Properties predicted by machine learning

With ML-r2SCAN+rVV10, we obtain for Pt3SeS8 (R-3m) a Pugh's ductility index (B/G) of 1.78.
Calculations on Ca₄S₂O₉ (P2₁/c) with ML-r2SCAN + spin-orbit coupling yield a valence-band spin-splitting strength αv of 0.0000 eV Å.